Read every value below as a machine-learned estimate of what the stated method would give, not as a calculation or measurement. Some random noise has been added.

System: Mg substituting for Si at the interface of a-Dy0.6Hf0.4O1.7 on SiGe3(001) (remark: an idealized interface; a learned potential made the glass); functional: ML-estimated r2SCAN meta-GGA; minimum segregation energy (interface minus semiconductor interior, at the most favourable site): about -4.27 eV.
ML-estimated r2SCAN meta-GGA predicts the interface segregation energy for the TiCu/Si(100) interface with Be occupying one Si site (remark: an idealized interface) to be about -2.5 eV.
Based on ML-estimated r2SCAN meta-GGA, the segregation energy per atom (most stable interface position minus a position inside the semiconductor) for a single Te atom replacing Si located at the Si(100)/a-Zr0.9Al0.1O1.95 boundary (remark: an idealized interface; a learned potential made the glass) is estimated at about -0.8 eV.
Within ML-estimated r2SCAN meta-GGA, the bulk-to-interface transfer energy (dopant energy at the best interface site minus that in the semiconductor) for S at an interstitial site placed at the Hf5Si3-on-Ge(100) interface (remark: an idealized interface) comes to -2.4 eV.
What does ML-estimated r2SCAN meta-GGA give for the interfacial segregation energy (energy at the preferred interface site, taking the semiconductor interior as zero) of the Ru interstitial at the interface that Si(111) forms with TiGe2 (remark: an idealized interface)? -1.9 eV.
